Estimates, from a fitted model

Table. ML-estimated volume per atom [Å³].
Cr2H4C5Cl2O: 13.04
PtCeSr2O6: 13.80
TaCs2F7: 19.37
Rb2LiLaCl6: 29.3
LiMgHN5: 10.91
ReH6TeC2O2N: 12.01
NdSrI4: 39.7
CdH8Ag2S2O12: 10.67
Ag2W3Sr5O15: 13.77
MnK3SeO8: 15.68
ZnSmSb2: 25.0
DyAs3H4O11: 11.71
Cu3Lu2RbS5: 20.2
CeGe3LuSe13Sr4: 27.5
S3F4O4: 16.30
Ba8Mn4MoO15: 16.79
Ca2Ga0.2Al0.8FeO5: 12.02
MnP2H6NO8: 9.75
Ge5Hg3K6Sn2Te18: 34.0
Zn5As3ClO9: 15.09
Ni3ScB2: 10.45
Rb2SCl6: 27.2
NiH12C6S2N4Cl2: 11.52
Mo3Dy2H2Se2S17: 21.9